ML-r²SCAN+rVV10 predicts that the Ru (0001)/monolayer SnS2 contact has an unrelaxed interfacial cleavage energy of 6.29 J/m^2.

ML-DFT-r2SCAN gives the (11-20) surface of GdBi3O6 (space group R-3) an ionisation energy of 4.69 eV.